{"compound": "La2Sb2O7", "space_group": "P1", "method": "ML-DFT-r2SCAN", "remark": "without LO-TO splitting", "highest Γ-point phonon frequency [cm⁻¹]": 709}